Estimated by a model fitted to DFT

* rhombohedral LiTaO3, Si_O + V_O complex, q = -2: estimated r2SCAN long-range migration barrier 3.75 eV
* rutile GeO2, H(i) in the -1 charge state: ML-predicted r2SCAN migration barrier 0.85 eV
* cubic BAs (boron arsenide) (F4̄3m, no. 216), interstitial vanadium diffusion, zinc-blende, 2+ charge state: ML-r²SCAN migration barrier 2.75 eV
* rock-salt ZrN, In on N moving with a neighbouring V_N: surrogate r2SCAN energy barrier for diffusion (excluding formation) 4.53 eV
* rocksalt TaC, vacancy-mediated vanadium diffusion on the Ta sublattice: ML-estimated DFT (r2SCAN) migration barrier 4.76 eV
* Sc2O3, -5 state of Cu_Sc–V_Sc pair, bixbyite: estimated r2SCAN energy barrier for diffusion (excluding formation) 2.19 eV
* BeO (P63mc), Ge migration by the interstitial mechanism, wurtzite, charge +4: ML-r2SCAN hopping barrier for long-range diffusion 2.77 eV
* CoSi2 (Fm-3m), vacancy-mediated Zr diffusion, fluorite-type, on Si's site, paired with a vacancy of Si: estimated r2SCAN energy barrier for diffusion (excluding formation) 2.13 eV
* bixbyite Y2O3, interstitial Al [-1]: ML-estimated r2SCAN rate-limiting migration barrier 1.26 eV
* 4H-SiC, S_Si–V_Si pair [-1]: surrogate HSE06 hopping barrier for long-range diffusion 4.71 eV
* zinc-blende ZnS, Pd interstitial in the 0 charge state: ML-HSE06 energy barrier for diffusion (excluding formation) 0.6 eV
* Si2N2O, Ru interstitial in charge state 0, orthorhombic: estimated r2SCAN activation energy for migration 0.73 eV
* rutile SnO2, Cr interstitial in the +4 charge state: surrogate r2SCAN migration barrier 1.19 eV
* HfO2 (P21/c), Be migration by the vacancy mechanism, monoclinic, on Hf's site, paired with a vacancy of Hf, charge -6: surrogate r2SCAN migration energy 1.96 eV
* HfZrO4, Fe_i^+2, ordered ferroelectric: ML-r2SCAN activation energy for migration 2.59 eV
* ZnTe, Co interstitial, q = 0, zinc-blende: ML-estimated r2SCAN hopping barrier for long-range diffusion 0.29 eV
* ZnO (P63mc), Ru(i)^+2, wurtzite: estimated HSE06 migration barrier 1.41 eV
* zircon, ZrSiO4, mobile interstitial S with charge +2: surrogate r2SCAN long-range migration barrier 1.33 eV
* CdTe (F-43m), I substituting Te and migrating via a Te vacancy in the +1 charge state, zinc-blende: ML-r2SCAN migration barrier 1.65 eV
* SiGe (F-43m), interstitially diffusing Sr, q = +2, ordered zinc-blende: surrogate HSE06 migration barrier 1.66 eV
* GaP (F-43m), N on interstitial sites carrying total charge -1, zinc-blende: surrogate r2SCAN migration barrier 1.45 eV
* crystalline InGaZnO4, with Ga and Zn ordered in rows, Ta in interstitial configuration, q = +2: estimated HSE06 diffusion barrier 1.33 eV
* WSe2, Hf on interstitial sites carrying total charge +1, bulk 2H: ML-r2SCAN energy barrier for diffusion (excluding formation) 1.79 eV
* Nb, vacancy-mediated vanadium diffusion on the Nb sublattice: estimated r2SCAN migration barrier 1.07 eV